- SrSn0.75Ge0.25O3/potassium tantalate heterostructure, strained to LaAlO3 (001): an ML model of a dielectric-dependent hybrid with spin–orbit coupling (remark: this method failed a lab check) valence band lineup (SrSn0.75Ge0.25O3 measured from KTaO3) -0.15 eV
- lanthanum lutetium oxide/barium stannate heterostructure, strained to CaHfO3 (001): an ML model of a dielectric-dependent hybrid with spin–orbit coupling (remark: this method failed a lab check) valence band lineup (LaLuO3 measured from BaSnO3) 1.18 eV